Surrogate-model predictions

formula; symmetry; case; method; remark; result
SiC; F-43m; interstitial Ru atom [0], 3C; ML-estimated r2SCAN; -; migration enthalpy 2.15 eV
quartz (SiO2); P3221; P on Si's site next to interstitial Fe; ML-HSE06; -; binding energy of the neutral pair 1.28 eV
monoclinic HfO2; -; K_Hf-H_i pair; ML-estimated HSE06; -; binding energy with the Fermi level at mid-gap 1.24 eV
wurtzite AlN; -; Ge at a site normally held by Al paired with the Mn interstitial at nearest-neighbour distance; surrogate HSE06; -; binding energy (attraction positive) for Ge_Al(+1) + Mn_i(+1) → Ge_Al–Mn_i(+2) -0.45 eV
Hf0.5Zr0.5O2 in hafnia's polar orthorhombic form, with Hf and Zr in alternate (001) planes; -; Y substituting for Zr beside Li replacing a Zr atom; ML-predicted HSE06; -; binding energy, neutral complex from neutral partners 1.13 eV
α-Al2O3; -; +5 state of the Nb interstitial; surrogate HSE06; -; energy barrier for diffusion (excluding formation) 4.66 eV
silicon; -; Pd on Si's site next to interstitial Fe; surrogate HSE06; shallow levels aren't counted; 0/-1 charge-state transition energy above the VBM 0.95 eV
bixbyite Y2O3; -; Lu on Y's site next to interstitial Co; ML-estimated HSE06; -; association energy for Lu_Y(0) + Co_i(-1) → Lu_Y–Co_i(-1) 0.17 eV
bulk hexagonal BN; -; Co_int^+1; ML-r2SCAN; -; migration enthalpy 0.18 eV
cubic BAs; F-43m; substitutional Y on the B sublattice paired with a V_As vacancy; surrogate HSE06; shallow levels aren't counted; location of ε(0/-1) above the valence band edge 1.13 eV
ZrO2; -; C_int in the 0 charge state, monoclinic; estimated r2SCAN; -; energy barrier for diffusion (excluding formation) 2.15 eV
wurtzite BeO; P63mc; empty Be lattice site and In on the Be sublattice on neighbouring sites; surrogate HSE06; -; binding energy (positive if they attract) (In_Be(+1) + v_Be(-2) → In_Be–v_Be(-1)) 1.84 eV
C; Fd-3m; interstitial Be diffusion, diamond-cubic, charge +2; ML-predicted HSE06; -; migration barrier 1.34 eV
crystalline InGaZnO4, with Ga and Zn ordered in rows; -; substitutional Te on the O site paired with Zn at a site normally held by Ga at nearest-neighbour distance; surrogate HSE06; -; binding energy of the neutral pair 1.41 eV
monoclinic Ga2O3; -; W-on-Ga substitution and W at a site normally held by Ga on neighbouring sites; estimated HSE06; shallow levels aren't counted; +4/+3 level below the conduction band minimum 2.39 eV
bulk 2H-WSe2; -; Cr_i interstitial beside magnesium replacing a tungsten atom; estimated HSE06; -; binding energy of the pair in charge state +1 1.66 eV
wurtzite GaN; P63mc; complex of the Li interstitial and a single La atom replacing Ga at nearest-neighbour separation; ML-HSE06; -; E_B (neutral) 0.19 eV
zinc-blende GaAs; F-43m; Cu on Ga's site next to Sr on Ga's site; ML-predicted HSE06; -; binding energy of the complex formed via Cu_Ga(-2) + Sr_Ga(-1) → Cu_Ga–Sr_Ga(-3) -0.41 eV